{"formula": "monoclinic tin manganese tungsten oxide (Sn7MnW8O32)", "sg": "C2", "xc": "ML-DFT (r2SCAN)", "energetic preference for ferromagnetism over the lowest-lying alternative ordering [meV per magnetic atom]": 0}
{"formula": "monoclinic SnCaGd2Y3O5Br2Cl4", "sg": "Cm", "xc": "ML-hybrid DFT (HSE06)", "energetic preference for ferromagnetism over the lowest-lying alternative ordering [meV per magnetic atom]": -7}
{"formula": "hexagonal yttrium nickel silicide (YNi3Si2)", "sg": "P6/mmm", "xc": "ML-DFT (r2SCAN)", "energetic preference for ferromagnetism over the lowest-lying alternative ordering [meV per magnetic atom]": 0}
{"formula": "orthorhombic magnesium titanium cobalt oxide (Mg2TiCoO6)", "sg": "Cmc2_1", "xc": "ML-DFT (r2SCAN)", "energetic preference for ferromagnetism over the lowest-lying alternative ordering [meV per magnetic atom]": -1}